Source of all values: a machine-learned model estimating the named method's output, not calculations or measurements. Some random noise has been added.

Note on an interface between a-Ti<sub>0.8</sub>Si<sub>0.2</sub>O<sub>2</sub> and SiGe(001) containing the ruthenium interstitial (remark: an idealized interface; a learned potential made the glass): segregation energy (dopant energy at the best interface site minus that inside the semiconductor) with surrogate r2SCAN meta-GGA is about 0.2 eV.
The segregation energy (dopant energy at the best interface site minus that inside the semiconductor) for a single zinc interstitial in the interfacial region of YGe (CrB type)/Si(110) (remark: an idealized interface), according to surrogate r2SCAN meta-GGA, is -2.13 eV.
Modelling an interstitial nitrogen atom at the interface of Si(001) with an overlayer of Ta<sub>2</sub>Si (CuAl2 type) (remark: an idealized interface) with surrogate r2SCAN meta-GGA, one finds that the segregation energy (best interface site versus semiconductor bulk, negative values favour pile-up) is -1.4 eV.
The entry for an interstitial chlorine atom at the interface that Si(110) forms with Er<sub>3</sub>Si<sub>5</sub> (remark: an idealized interface) records the surrogate r2SCAN meta-GGA energy of segregation (dopant at the optimal interface site minus dopant in the semiconductor) as -4.9 eV.
The surrogate r2SCAN meta-GGA dopant segregation energy (positive if the dopant prefers the semiconductor interior to every interface site) for Mo<sub>3</sub>Si on Si(111) with the Ni_i defect at the interface (remark: an idealized interface) is -1.14 eV.
For the interfacial dopant segregation energy for an extra manganese atom between lattice sites at the interface between a-HfO<sub>2</sub> and Si(001) (remark: an idealized interface; a learned potential made the glass), the surrogate r2SCAN meta-GGA value is about -0.2 eV.
The predicted segregation energy (dopant energy at the best interface site minus that inside the semiconductor) for a single tin atom replacing Si at the interface between TiIr and Si(001) (remark: an idealized interface), using surrogate r2SCAN meta-GGA, is -0.2 eV.
Within the surrogate r2SCAN meta-GGA approximation, the segregation energy (best interface site versus semiconductor bulk, negative values favour pile-up) for an extra niobium atom between lattice sites at the interface of Si(110) with an overlayer of Er (remark: an idealized interface) takes the value -2.6 eV.
Modelling a single carbon atom replacing Ge at the boundary between Ge(001) and a film of Rh (fcc) (remark: an idealized interface) with surrogate r2SCAN meta-GGA, one finds that the dopant segregation energy (positive if the dopant prefers the semiconductor interior to every interface site) is -0.2 eV.
For reference, the surrogate r2SCAN meta-GGA interface segregation energy for the Zn_i defect at the boundary between Si(001) and a film of Ti<sub>3</sub>Au (remark: an idealized interface) is about -1.85 eV.
Result for a single vanadium interstitial at the interface that Ge(110) forms with NbGe<sub>2</sub> (CrSi2 type) (remark: an idealized interface), surrogate r2SCAN meta-GGA level, interface segregation energy (lowest-energy interface site minus semiconductor bulk site): -2.4 eV.
In the surrogate r2SCAN meta-GGA description of an interface between W and Si(001) containing scandium at an interstitial site (remark: an idealized interface), the segregation energy per dopant atom is -2.5 eV.
The surrogate r2SCAN meta-GGA value of the segregation energy for an extra nickel atom between lattice sites at the boundary between Si(111) and a film of Pt<sub>2</sub>Ge (remark: an idealized interface) is about -1.4 eV.
Applied to substitutional bismuth at the buried interface of a-Ba<sub>0.8</sub>La<sub>0.2</sub>O<sub>1.1</sub>-covered Si(001) (remark: an idealized interface; a learned potential made the glass), surrogate r2SCAN meta-GGA gives the interfacial dopant segregation energy as about -0.68 eV.
The bulk-to-interface segregation energy for interstitial chromium at the interface of Ni<sub>2</sub>Si on SiGe(001) (remark: an idealized interface), according to surrogate r2SCAN meta-GGA, is about -2.0 eV.
Next is the hydrogen interstitial at the buried interface of SrSi-covered Si(110) (remark: an idealized interface), where surrogate r2SCAN meta-GGA puts the energy of segregation (dopant at the optimal interface site minus dopant in the semiconductor) at about -1.3 eV.
We report the surrogate r2SCAN meta-GGA bulk-to-interface transfer energy (dopant energy at the best interface site minus that in the semiconductor) for arsenic on a host lattice site at the interface of Hf<sub>2</sub>Au (relaxed from COD 1510176) on Si(110) (remark: an idealized interface) as -0.9 eV.
